Estimated by a model fitted to DFT

Compound & Space group & System & Functional & Result \\
\hline
monoclinic HfO2 & - & Cu interstitial with an interstitial Cu atom as its nearest neighbour & ML-predicted HSE06 & binding energy (attraction positive) for Cu_i(+2) + Cu_i(+2) → Cu_i–Cu_i(+4) -0.65 eV \\
3C-SiC & F-43m & B_C-Co_i pair & ML-predicted HSE06 & fixed-charge binding energy for B_C(-1) + Co_i(+2) → B_C–Co_i(+1) 1.81 eV \\